Estimates, from a fitted model

# ML-estimated stiffness coefficient C11 [GPa]; ML-estimated atomic volume [Å³]
Ba₂Li₂ZnSi₂, 66 26
Fm-3m Fe0.28Ni0.72, 233 11.2
CeRu₂Sn₂, 166 21
KY2, 29.0 43
HoNi₂CO₂, 294 11.3
Pr2Ni2O5, 246 12.1
cubic ZnCa (Pm3̄m), 51 26
O₃SrW, 357 12.7
Ba3GeO5, 107 17.2
RbMnH₃, 51 15.4
Hf₅SiGa₂, 235 19.0
ZnGeF6, 59 12.1
Ti₀.₉₅Ni₀.₀₅, 147 17.1
DyTe₉As₁₃, 83 26
Zn2Si, 135 17.4
hexagonal NbGa₂ (P6₂22), 246 16.3
Co₀.₉Fe₀.₁, 251 11.3
V0.64Al0.36, 231 14.3
Co₂NiSb₂O₇, 247 11.4
ZrVGa, 180 17.2
tetragonal Ir₄As₅ (P4̄c2), 325 16.5
GdAl₃, 123 19.8
Ru₂₃Mg₆, 307 14.6
PtNi₂, 297 12.5
TaCo₂Pd₂C, 322 12.2
LiTlBrI, 27.7 31
P41212 TeS2, 24.2 26
tetragonal K₂BaP₄O₁₂ (I4̄), 74 15.2
Nb0.25Mo0.75, 421 16.0